Machine-learning estimates, not calculations

ML-estimated DFT-r2SCAN predicts that Si-vacancy-assisted migration of Si-site Re in 4H-carborundum (neutral) has a migration barrier of 4.37 eV.
estimated DFT-HSE06 gives C_i migration in zinc-blende ZnTe (-1 charge state) a migration barrier of 0.75 eV.
ML-estimated DFT-HSE06 predicts that Ge migration by the vacancy mechanism in ZnSe (F-43m) (zinc-blende, on Zn's site, paired with a vacancy of Zn, charge -2) has a migration barrier of 1.66 eV.
estimated DFT-r2SCAN gives Pt_i migration in orthorhombic disilicon dinitride oxide (+1 charge state) a migration barrier of 0.65 eV.
ML-DFT-HSE06 gives Sb_i migration in cuprite red copper oxide (+5 charge state) a migration barrier of 1.65 eV.
ML-estimated DFT-r2SCAN gives Ni_i migration in zinc-blende indium monophosphide (+1 charge state) a migration barrier of 0.46 eV.
estimated DFT-r2SCAN gives O-vacancy-assisted migration of O-site Br in θ-aluminum(III) oxide (+3 charge state) a migration barrier of 2.89 eV.
ML-estimated DFT-r2SCAN gives Zn-vacancy-assisted migration of Zn-site Ta in zinc-blende ZnS (-2 charge state) a migration barrier of 1.59 eV.
surrogate DFT-r2SCAN predicts that Si_i migration in fluorite-type calcium difluoride (neutral) has a migration barrier of 0.82 eV.
ML-DFT-r2SCAN gives Ge_i migration in garnet Y3Al5O12 (+2 charge state) a migration barrier of 0.81 eV.
estimated DFT-HSE06 predicts that vanadium migration by the interstitial mechanism in Sc2O3 (Ia-3) (bixbyite, charge +2) has a migration barrier of 2.32 eV.
ML-estimated DFT-r2SCAN predicts that P-vacancy-assisted migration of P-site Br in zinc-blende gallium monophosphide (+3 charge state) has a migration barrier of 2.6 eV.
ML-DFT-r2SCAN predicts that F-vacancy-assisted migration of F-site S in orthorhombic yttrium(III) fluoride (+2 charge state) has a migration barrier of 1.14 eV.
ML-predicted DFT-r2SCAN gives Ta-vacancy-assisted migration of Ta-site La in rock-salt tantalum(IV) carbide a migration barrier of 4.98 eV.
estimated DFT-r2SCAN predicts that Se migration by the interstitial mechanism in AlAs (F-43m) (zinc-blende, charge -2) has a migration barrier of 1.23 eV.
surrogate DFT-r2SCAN gives Fe_i migration in wurtzite zinc monoxide (+3 charge state) a migration barrier of 0.86 eV.
surrogate DFT-r2SCAN gives As_i migration in ordered ferroelectric Hf0.5Zr0.5O2 (+3 charge state) a migration barrier of 2.01 eV.
estimated DFT-HSE06 gives Y_i migration in tetragonal zirconium(IV) oxide (+1 charge state) a migration barrier of 1.73 eV.
ML-DFT-r2SCAN predicts that Co_i migration in rhombohedral lithium metatantalate (+1 charge state) has a migration barrier of 1.24 eV.
surrogate DFT-r2SCAN gives Fe_i migration in tetragonal tin(II) oxide (+2 charge state) a migration barrier of 0.67 eV.
estimated DFT-HSE06 gives Hf_i migration in zircon-type ZrSiO4 (+2 charge state) a migration barrier of 0.56 eV.
ML-DFT-r2SCAN predicts that Sr migration by the vacancy mechanism in GaSb (F-43m) (zinc-blende, on Ga's site, paired with a vacancy of Ga, charge -2) has a migration barrier of 2.12 eV.
ML-predicted DFT-r2SCAN predicts that vanadium migration by the interstitial mechanism in Ga2O3 (C2/m) (β-phase, charge +4) has a migration barrier of 0.94 eV.
ML-estimated DFT-r2SCAN gives Mn migration by the interstitial mechanism in HfSiO4 (I41/amd) (zircon-type, charge +2) a migration barrier of 0.45 eV.
ML-DFT-HSE06 predicts that P migration by the vacancy mechanism in MgO (Fm-3m) (rock-salt, on O's site, paired with a vacancy of O, charge +1) has a migration barrier of 2.98 eV.
estimated DFT-r2SCAN gives Be-vacancy-assisted migration of Be-site Fe in wurtzite beryllium monoxide (-2 charge state) a migration barrier of 2.07 eV.
ML-estimated DFT-r2SCAN predicts that Mg migration by the vacancy mechanism in TiSi2 (Fddd) (C54, on Si's site, paired with a vacancy of Si) has a migration barrier of 1.34 eV.
estimated DFT-r2SCAN predicts that B_i migration in rhombohedral yttrium oxide fluoride (+1 charge state) has a migration barrier of 0.98 eV.
ML-predicted DFT-r2SCAN predicts that Re migration by the interstitial mechanism in La2O3 (P-3m1) (hexagonal, charge +1) has a migration barrier of 1.62 eV.
ML-DFT-HSE06 gives Cd migration by the interstitial mechanism in AlN (P63mc) (wurtzite, charge 0) a migration barrier of 0.56 eV.
ML-estimated DFT-HSE06 gives N_i migration in polar orthorhombic hafnium(IV) oxide (+5 charge state) a migration barrier of 1.02 eV.
surrogate DFT-HSE06 gives Ge-vacancy-assisted migration of Ge-site I in diamond-cubic germanium (+1 charge state) a migration barrier of 1.51 eV.